Neural-network predictions for real and hypothetical materials.

We ran ML-r2SCAN on the (210) surface of Mg2MnF6 [P42/mnm] (from the bulk band edges) and found that its ionisation energy is 6.59 eV.
We ran ML-HSE06 on Pa₂TiO₆ [#186] and found that its predicted bandgap is 0.90 eV.
When monolayer α-In2Se3 (octahedral In down) on VN(100) is calculated with ML-r2SCAN+rVV10 with HSE06 band edges (remark: this method failed a lab check), the Ec − EF at the interface is -0.50 eV.
When CdPbOBr₂ [#14] is calculated with ML-r2SCAN, the hole eff. mass is 2.86 m_e.
When PtGa2SiS6 [C2/m] is calculated with ML-r2SCAN+rVV10 and HSE06, the optical dielectric constant is 6.13.
We ran ML-HSE06 on C₈H₈FPO [#9] and found that its predicted bandgap is 4.85 eV.
We ran ML-r2SCAN on Y₄Sb₃Te (0001) [#147] and found that its surface energy is 0.86 J/m2.
We ran ML-r2SCAN on La3CrS6 [Pnnm] (temperature: 300) and found that its r2SCAN-BTE orientationally averaged lattice thermal conductivity at 300 K in the isotopically pure limit is 2.42 W/mK.
When WZnBa₂O₆ (011̄3) [#164] is calculated with ML-r2SCAN, the surface energy is 0.87 J/m2.
We ran ML-r2SCAN on a neutral P vacancy in CrZr15O6P18 [R3] (P-rich) and found that its E_form is 0.68 eV.
When InAsS₄ [#82] is calculated with ML-r2SCAN, the optical dielectric constant calculated with r2SCAN is 5.45.
We ran ML-r2SCAN with HSE06's shift on amorphous Al72Lu28 oxide (remark: a learned potential made the glass; this method failed a lab check) and found that its predicted optical band gap (Tauc) is 5.59 eV.